Surrogate-model predictions

ML-HSE06 predicts that Ge substituting for Al paired with S on the O site in α-Al2O3 (R-3c) (remark: shallow levels aren't counted) has a +1/-1 charge-state transition energy above the VBM of 5.55 eV.